Neural-network predictions for materials that may not exist (not calculations)

[ML-HSE06 + spin-orbit coupling] AlxGa1−xSb (x = 0.875)/AlAs interface, pseudomorphic on In0.25Ga0.75Sb(001): estimated energy gap of Al0.875Ga0.125Sb = 1.37 eV
[ML-HSE06] VSnO3 (space group Ibca): cell volume per atom = 12.4 A^3/atom
[ML-r2SCAN] Ca2GaC (space group Pnma): density ρ = 3.02 g/cm3
[ML-r2SCAN] RbCaAl4 (space group F-43m): density ρ = 2.76 g/cm3